Machine-learning estimates, not calculations

Task: estimate the surrogate r2SCAN+rVV10 result for cubic silicon (110)/rhombohedral Bi2Te2S (0001).
Answer: work of separation 0.38 J/m²

Q: What does surrogate r2SCAN+rVV10 give for Al(001) on LiYF4(101) (scheelite structure) (remark: this method failed a lab check: a work of adhesion's change between two substrates)?
A: The work of separation is 0.38 J/m².

Task: estimate the surrogate r2SCAN+rVV10 result for orthorhombic ZrPtGe (001)/rhombohedral yttrium oxyfluoride (01-12) (remark: this method failed a lab check: work of separation).
Answer: work of separation 1.57 J/m²

Q: What does surrogate r2SCAN+rVV10 give for cubic iridium (110)/hexagonal Ru2B3 (10-10)?
A: The work of separation is 4.97 J/m².

Q: What does surrogate r2SCAN+rVV10 give for α-MoGe2 (101)/tetragonal hafnium oxide (100) (remark: this method failed a lab check: work of separation)?
A: The work of separation is 1.53 J/m².

Q: What does surrogate r2SCAN+rVV10 give for tetragonal dizirconium silicide (101)/hexagonal LaZn5 (10-10)?
A: The work of separation is 2.93 J/m².

Q: What does surrogate r2SCAN+rVV10 give for orthorhombic CaAg (010)/cubic gallium nitride (110) (remark: this method failed a lab check: work of separation)?
A: The work of separation is 2.03 J/m².

Q: What does surrogate r2SCAN+rVV10 give for tetragonal copper(I) sulfide (101)/cubic beryllium selenide (100)?
A: The work of separation is 0.63 J/m².